These calculated values have been blurred a little, so none is exact

Within approximate r2SCAN, diffusing C interstitials carrying total charge +4 in In2O3 in Ia-3 (bixbyite) is found to have a kinetic barrier to long-range diffusion (in all three dimensions) of 1.7 eV.

Within approximate HSE06, a nearest-neighbor pair of an O interstitial and a Si vacancy in β-Si3N4 (remark: v_Si–O_i(-1) can rearrange into a lower defect; v_Si–O_i(-2) can rearrange into a lower defect; v_Si–O_i can rearrange into a lower defect) is found to have a -1/-2 charge-state transition energy above the VBM of 2.34 eV.

A vacant Zr site beside Ta substituting for Hf in HfZrO4 in Pc (an ordered alloy) was studied in approximate HSE06 (remark: Ta_Hf–v_Zr can rearrange into a lower defect), where its transition level above valence band (-1/-3) equals 1.29 eV.

The 1NN complex of an extra F atom between lattice sites with the F_i defect in germanium was studied in approximate HSE06, where its binding energy in the neutral charge state equals 1.52 eV.

The O_C-Sc_Si complex in 4H-SiC in P63mc was studied in approximate HSE06, where its pair binding energy (O_C(0) + Sc_Si(-1) → O_C–Sc_Si(-1)) equals 1.6 eV.

The Ga_Si substitutional defect next to C occupying one O site in alpha-quartz SiO2 in P3221 was studied in approximate HSE06 (remark: C_O–Ga_Si(+3) can rearrange into a lower defect; C_O–Ga_Si(+3) may not be converged; C_O–Ga_Si can rearrange into a lower defect; the host may rearrange around C_O–Ga_Si(+3)), where its binding energy (positive if they attract) (Fermi level at the valence band's top) equals 6 eV.

Within approximate HSE06, the C_O-W_Hf pair in monoclinic HfO2 (remark: some electrons of C_O–W_Hf(-4) may be the host's own; C_O–W_Hf can rearrange into a lower defect) is found to have a thermodynamic -3/-4 level above the valence band of 5.8 eV.

Within approximate HSE06, interstitial F next to interstitial F in silicon is found to have a charge-conserving binding energy for F_i(+1) + F_i(+1) → F_i–F_i(+2) of -0.34 eV.